{"formula": "(010) CsAsO3 surface", "sg": "P212121", "case": "from the bulk band edges", "xc": "ML-r2SCAN", "valence band maximum below the vacuum level [eV]": 7.31}
{"formula": "amorphous Zr74Y26 oxide", "xc": "ML-r2SCAN+rVV10", "remark": "a learned potential made the glass", "gravimetric density [g/cm³]": 5.44}
{"formula": "SrAgP(10-12) (P63/mmc)/SrTiO3(110) (Pm-3m), lattice match 2", "xc": "ML-r2SCAN+rVV10 with HSE06 band edges", "valence band offset (film relative to the substrate) [eV]": 3.32}
{"formula": "amorphous P90Fe10 oxide", "xc": "ML-r2SCAN", "remark": "a learned potential made the glass", "static dielectric constant": 5.77}